Machine-learning estimates, not calculations

Crystal & Method & Remark & Work of separation [J/m²] \\
\hline
Ti$_3$SiC$_2$(0001) (P6$_3$/mmc)/Cu$_2$WS$_4$(001) (I$\bar{4}$2m) interface & ML-r2SCAN+rVV10 & this method failed a lab check: work of separation & 2.71 \\
TaAs$_2$(10$\bar{1}$) (C2/m)/SiTe$_2$(0001) (P$\bar{3}$m1) interface & ML-r2SCAN+rVV10 & - & 0.35 \\
Pt(111) in contact with rock salt-structured NaF(110) & ML-r2SCAN+rVV10 & this method failed a lab check: a work of adhesion's change between two substrates & 0.58 \\
LaS(100) (Fm$\bar{3}$m)/Er(10$\bar{1}$0) (P6$_3$/mmc) interface & ML-r2SCAN+rVV10 & - & 1.34 \\
BaAg$_2$(011) (Imma)/SnO$_2$(101) (P4$_2$/mnm) interface & ML-r2SCAN+rVV10 & this method failed a lab check: work of separation & 1.89 \\
P63/mmc Zn(0001) on Fm-3m NaH(100) & ML-r2SCAN+rVV10 & this method failed a lab check: work of separation & 0.53 \\
Au(111) (Fm$\bar{3}$m)/AlInP$_2$(112) (P$\bar{4}$m2) [zincblende (110)] interface & ML-r2SCAN+rVV10 & this method failed a lab check: work of separation & 1.32 \\
LaP(100) (Fm$\bar{3}$m)/Sb$_2$Se$_3$(100) (Pnma) interface & ML-r2SCAN+rVV10 & - & 0.44 \\
CoSi$_2$(111) (Fm$\bar{3}$m)/Fe(110) (Im$\bar{3}$m) interface & ML-r2SCAN+rVV10 & - & 4.22 \\
P4/mmm TiAl(001) on I-42d ZnSnAs2(110) & ML-r2SCAN+rVV10 & this method failed a lab check: work of separation & 3.17 \\
Ir(110) (Fm$\bar{3}$m)/WC(11$\bar{2}$0) (P$\bar{6}$m2) interface & ML-r2SCAN+rVV10 & - & 5.83 \\
WC(10$\bar{1}$1) (P$\bar{6}$m2)/TiIr$_3$(110) (Pm$\bar{3}$m) interface & ML-r2SCAN+rVV10 & - & 5.99 \\
Pt$_2$Si$_3$(10$\bar{1}$0) (P6$_3$/mmc)/PdAs$_2$(100) (Pa$\bar{3}$) interface & ML-r2SCAN+rVV10 & - & 1.61 \\
Ru$_2$Si(001) (Pnma)/TaN(10$\bar{1}$0) (P$\bar{6}$2m) interface & ML-r2SCAN+rVV10 & - & 4.39 \\
P63/mmc Re(10-10) on P63/mmc Tm(0001) & ML-r2SCAN+rVV10 & - & 4.06 \\
W(110) (Im$\bar{3}$m)/SiO$_2$(101) (I$\bar{4}$2d) interface & ML-r2SCAN+rVV10 & this method failed a lab check: work of separation & 2.53 \\